Machine-learning estimates, not calculations

Si2N2O (Cmc21), Al on Si's site next to Cl on O's site by ML-predicted HSE06 (remark: shallow levels aren't counted) → (0/2-) defect level above the top of the valence band 5.35 eV
zinc-blende cadmium telluride (F4̄3m, no. 216), Ge–Zn defect pair (GeCd–ZnCd) by surrogate HSE06 (remark: shallow levels aren't counted) → (2+/0) defect level above the top of the valence band 0.86 eV
diamond (carbon), Be–Li defect pair (Be_C–Liᵢ) by ML-estimated HSE06 (remark: shallow levels aren't counted) → (1+/0) defect level above the top of the valence band 0.37 eV
HfO2 (Pca21), Li on Hf's site next to a vacancy of O by ML-predicted HSE06 (remark: shallow levels aren't counted) → (1-/2-) defect level above the top of the valence band 4.77 eV
alpha-Al2O3 (R-3c), C on Al's site next to S on O's site by estimated HSE06 (remark: shallow levels aren't counted) → (1+/0) defect level above the top of the valence band 4.87 eV
tetragonal hafnium orthosilicate (I4₁/amd, no. 141), Y–vacancy defect pair (YSi–VO) by ML-HSE06 (remark: shallow levels aren't counted) → (1+/0) defect level above the top of the valence band 4.3 eV
β-Ga2O3 (C2/m), Lu on Ga's site next to interstitial vanadium (V, which isn't a vacancy) by ML-predicted HSE06 (remark: shallow levels aren't counted) → (1+/0) defect level above the top of the valence band 3.9 eV
cubic yttria, Cl–Cu defect pair (Clᵢ–Cuᵢ) by ML-estimated HSE06 (remark: shallow levels aren't counted) → (1+/0) defect level above the top of the valence band 2.52 eV
monoclinic zirconium dioxide (P2₁/c, no. 14), Sr–Ta defect pair (SrZr–TaZr) by ML-estimated HSE06 (remark: shallow levels aren't counted) → (2+/1+) defect level above the top of the valence band 0.43 eV
wurtzite aluminum nitride, Ca–Fe defect pair (CaAl–FeAl) by surrogate HSE06 (remark: shallow levels aren't counted) → (0/1-) defect level above the top of the valence band 1.31 eV
wurtzite GaN (P63mc), Al on Ga's site next to interstitial Ni by ML-HSE06 (remark: shallow levels aren't counted) → (2+/1+) defect level above the top of the valence band 0.82 eV
ZrSiO4 (I41/amd), Sb on Zr's site next to a vacancy of Zr by ML-HSE06 (remark: shallow levels aren't counted) → (2+/1+) defect level above the top of the valence band 0.7 eV
hexagonal lanthana (P3̄m1, no. 164), Ga–S defect pair (GaLa–SO) by ML-estimated HSE06 (remark: shallow levels aren't counted) → (8+/6+) defect level above the top of the valence band 0.44 eV
monoclinic HZO (Pc, no. 7), Hf–H defect pair (Hf_O–Hᵢ), an ordered alloy by surrogate HSE06 (remark: shallow levels aren't counted) → (2-/3-) defect level above the top of the valence band 5.18 eV
InGaZnO4 (P2/m), vacancy of O next to interstitial Cr, an ordered alloy by estimated HSE06 (remark: shallow levels aren't counted) → (1+/0) defect level above the top of the valence band 2.86 eV
4H-SiC (P63mc), Fe on Si's site next to Sb on C's site by surrogate HSE06 (remark: shallow levels aren't counted) → (3+/2+) defect level above the top of the valence band 0.01 eV